Surrogate-model predictions.

We ran ML-r2SCAN meta-GGA on (Mo,La)O_x-inserted amorphous SiO2/HfO2 at a cation dose of 3.6×10¹⁴ cm⁻² (50% Mo, 50% La) (remark: a learned potential made the glass; this method failed a lab check; the HfO2 is largely crystalline) and found that its threshold-voltage change (ΔV_TH) is -0.439 V.